Approximate values from a learned model for real and hypothetical materials (not calculations)

ML-r2SCAN with HSE06's shift gives melt-quenched amorphous SiO2–Y2O3 (84.4 mol% SiO2, 15.6 mol% Y2O3) (remark: a learned potential made the glass; this method failed a lab check) an estimated Tauc gap energy E_T of 6.58 eV.

ML-r2SCAN+rVV10 gives cubic SrO(100) on cubic GaAs(110) (remark: this method failed a lab check) a work of separation per unit area of 0.45 J/m^2.